ML estimates for materials that may not exist

ML-r2SCAN meta-GGA run on Nb2SeS2 (P21/m, #11), (10-1) facet finished: surface energy = 0.29 J/m2
ML-r2SCAN meta-GGA run on SrCu2In2 (Pnma, #62), (001) facet finished: work function = 3.11 eV